{"formula": "a-HfO2 covered by crystalline Ni3Ru", "xc": "ML-r2SCAN meta-GGA", "remark": "a learned potential made the glass; this method failed a lab check", "gate electrode EWF [eV]": 4.65}
{"formula": "CaPdAgZn", "sg": "R3m", "case": "Pd–Ag exchange defect, charge: 0", "xc": "ML-r2SCAN meta-GGA", "energy cost of swapping two nearby atoms [eV]": 0.07}